A fitted model's guesses for possibly hypothetical materials (not simulated directly):

BiB2Mo3Ir8 (No. 187) was studied in ML-r²SCAN, where its modulus of elasticity in shear equals 131 GPa.
Ba3MgTe2S3 (No. 4) was studied in ML-r2SCAN+rVV10, where its modulus of elasticity in shear equals 16 GPa.
Zn3RuSe8 (No. 148) was studied in ML-r²SCAN, where its modulus of elasticity in shear equals 42 GPa.
Within ML-r²SCAN, NaBF4 (No. 230) is found to have a modulus of elasticity in shear of 12 GPa.
Na2CaTiO4 (No. 62) was studied in ML-r²SCAN, where its modulus of elasticity in shear equals 32 GPa.
YRhSi (Pnma) was studied in ML-r²SCAN, where its modulus of elasticity in shear equals 66 GPa.
Within ML-r2SCAN+rVV10, MgZn12Sn6Ge7N26 (No. 1) is found to have a modulus of elasticity in shear of 84 GPa.
Y2ScNb6 (No. 1) was studied in ML-r2SCAN+rVV10, where its modulus of elasticity in shear equals 29 GPa.
Zn5TeSe4 (I-4m2) was studied in ML-r2SCAN+rVV10, where its modulus of elasticity in shear equals 28 GPa.
Within ML-r²SCAN, Y12Fe7CuGe2 (No. 64) is found to have a modulus of elasticity in shear of 30 GPa.
Fr2MgF4 (No. 139) was studied in ML-r2SCAN+rVV10, where its modulus of elasticity in shear equals 18 GPa.
Within ML-r2SCAN+U, CsBiSc2O6 (No. 148) is found to have a modulus of elasticity in shear of 24 GPa.
Within ML-r²SCAN, YRhGe (No. 62) is found to have a modulus of elasticity in shear of 60 GPa.
Be12Sb4O21 (No. 157) was studied in ML-r2SCAN+U, where its modulus of elasticity in shear equals 107 GPa.
Ti8Rh2CuC8 (No. 216) was studied in ML-r²SCAN, where its modulus of elasticity in shear equals 137 GPa.
CsTi2Cl9 (No. 176) was studied in ML-r2SCAN+U+rVV10, where its modulus of elasticity in shear equals 9 GPa.